According to ML-r2SCAN, Co3Al2TaO9 (P-3m1) has a largest spin moment within a sphere of 2.50 μB.

According to ML-r²SCAN+rVV10, ordered Rb₀.₅Li₀.₅Sc₅Se₄S₄ (C2/m) has a hole density of states mass of 1.28 m_e.

According to ML-r2SCAN, V12CuAl3 (Fm-3) has an elastic constant (C12) of 106 GPa.

At the ML-r2SCAN level, Ba₂SrZn₄NiGe₄ (P3̄m1) shows an elastic constant (C13) of 32 GPa.